Regarding La3Al5O12, its ML-estimated thermal conductivity is 5.8 W/(m K).
Using Hf3As4 [I-43d, #220]? Its ML-estimated room-temperature thermal conductivity is 4.58 W/(m K).
As discussed, the ML-estimated thermal conductivity of AlSe2SbO is 1.67 W m⁻¹ K⁻¹.
At ambient conditions the ML-estimated total thermal conductivity of LaNi2Se4 is 2.01 W/(m K).
In the case of ZrNiGa, the room-temperature ML-estimated total thermal conductivity is 10.4 W m⁻¹ K⁻¹.
The ML-estimated thermal conductivity of Sr0.95Ca0.05Al2H12C2O14 is 1.17 W/(m K).
YNiAs / ML-estimated heat conductivity / 3.1 W/(m K)
ML-estimated coefficient of thermal conductivity of Ca4Er0.7Nd0.3B3O10 is 2.34 W/(m K) at RT.